Sr2MgPt3Pd4 (space group P-4m2); ML-DFT (r2SCAN); energy of the lowest plasmon mode 10 eV
YPt4In (space group No. 123); ML-DFT (r2SCAN); energy of the lowest plasmon mode 12 eV
MgLaIrSb (space group No. 216); ML-DFT (r2SCAN); energy of the lowest plasmon mode 13 eV
ScTa6Sn5 (space group No. 166); ML-DFT (r2SCAN); energy of the lowest plasmon mode 18 eV
Ti6Fe6Cu3Au5 (space group P4/mmm); ML-DFT (r2SCAN); energy of the lowest plasmon mode 13 eV
TiTa2Mo8 (space group No. 12); ML-DFT (r2SCAN); energy of the lowest plasmon mode 11 eV
Cu2InS (space group No. 160); ML-DFT (r2SCAN); energy of the lowest plasmon mode 13 eV
Mn17Os12 (space group No. 165); ML-DFT (r2SCAN); energy of the lowest plasmon mode 19 eV
Ni3S2 (space group Cm); ML-DFT (r2SCAN); energy of the lowest plasmon mode 19 eV
ZrPdMn2 (space group No. 63); ML-DFT (r2SCAN); energy of the lowest plasmon mode 12 eV
NiPtIn2 (space group No. 139); ML-DFT (r2SCAN); energy of the lowest plasmon mode 13 eV
AuGa2 (space group No. 140); ML-DFT (r2SCAN); energy of the lowest plasmon mode 13 eV
TaPdNiCu (space group No. 119); ML-DFT (r2SCAN); energy of the lowest plasmon mode 14 eV
CrSbSe2 (space group R-3m); ML-DFT (r2SCAN); energy of the lowest plasmon mode 18 eV
NbTcBe4 (space group No. 186); ML-DFT (r2SCAN); energy of the lowest plasmon mode 21 eV
Y6NSe2Te3 (space group C2/m); ML-DFT (r2SCAN); energy of the lowest plasmon mode 16 eV
BaRuGa3 (space group No. 25); ML-DFT (r2SCAN); energy of the lowest plasmon mode 12 eV
La2Au4Sc3Al (space group No. 115); ML-DFT (r2SCAN); energy of the lowest plasmon mode 12 eV
NRu2 (space group No. 227); ML-DFT (r2SCAN); energy of the lowest plasmon mode 11 eV
SrAl19NiRh4 (space group No. 122); ML-DFT (r2SCAN); energy of the lowest plasmon mode 17 eV
Hf2IrGa3 (space group No. 194); ML-DFT (r2SCAN); energy of the lowest plasmon mode 18 eV
Mn3RuGaSb5 (space group No. 186); ML-r2SCAN+rVV10; energy of the lowest plasmon mode 17 eV
Hf5Pb2C3 (space group No. 139); ML-DFT (r2SCAN); energy of the lowest plasmon mode 18 eV
ErGa3 (space group No. 221); ML-DFT (r2SCAN); energy of the lowest plasmon mode 15 eV
SrCa2Ag2Al7 (space group R-3m); ML-DFT (r2SCAN); energy of the lowest plasmon mode 13 eV
La4Rh2GeTe (space group No. 187); ML-DFT (r2SCAN); energy of the lowest plasmon mode 12 eV
LuAlGa16Au12 (space group Cmmm); ML-DFT (r2SCAN); energy of the lowest plasmon mode 13 eV
Zn3Pd (space group No. 139); ML-DFT (r2SCAN); energy of the lowest plasmon mode 13 eV
TaHg3Pt2Se2S4 (space group P-3m1); ML-r2SCAN+rVV10; energy of the lowest plasmon mode 17 eV
GdTi3B (space group No. 221); ML-DFT (r2SCAN); energy of the lowest plasmon mode 14 eV
Y2Mg3Rh2 (space group No. 12); ML-DFT (r2SCAN); energy of the lowest plasmon mode 12 eV
LaMgRh (space group No. 189); ML-DFT (r2SCAN); energy of the lowest plasmon mode 11 eV